Machine-learning estimates, not calculations

Calculations on a N(i)-Ag(In) pair in indium phosphide with surrogate DFT-HSE06 yield a binding energy of the complex (energy released on pairing) for EF at midgap of 0.93 eV. With estimated DFT-HSE06, we obtain for K on Ti's site next to interstitial Co in rutile TiO2 (P42/mnm) a binding energy of the complex (energy released on pairing) for (K(Ti)–Co(i))^{••} from K(Ti)′ + Co(i)^{•••} of 0.53 eV. Calculations on a Co(i)-Cl(Si) pair in silicon with surrogate DFT-HSE06 yield a binding energy of the complex (energy released on pairing) for (Cl(Si)–Co(i))^{••} from Cl(Si)^{•} + Co(i)^{•} of 0.44 eV. With estimated DFT-HSE06, we obtain for F on O's site next to Ti on Si's site in Si2N2O (Cmc21) a binding energy of the complex (energy released on pairing) for (F(O)–Ti(Si))^{×} from F(O)^{•} + Ti(Si)′ of 1.83 eV. Calculations on an O(i)-Mg(Zr) pair in monoclinic zirconia with ML-predicted DFT-HSE06 yield a binding energy of the complex (energy released on pairing) for (Mg(Zr)–O(i))′′′′ from Mg(Zr)′′ + O(i)′′ of -0.42 eV. Calculations on Be migration by the vacancy mechanism in Ni (Fm-3m) (fcc, on Ni's site, paired with a vacancy of Ni) with ML-estimated DFT-r2SCAN yield a migration barrier of 1.09 eV. Calculations on a P(B)-C(B) pair in boron nitride (F-43m) with ML-predicted DFT-HSE06 yield a binding energy of the complex (energy released on pairing) for (C(B)–P(B))^{•••} from C(B)^{•} + P(B)^{••} of -1.61 eV. With estimated DFT-HSE06, we obtain for a Cu(i)-C(Hf) pair in baddeleyite-type hafnium oxide a binding energy of the complex (energy released on pairing) for (C(Hf)–Cu(i))^{•} from C(Hf)^{×} + Cu(i)^{•} of 1.63 eV.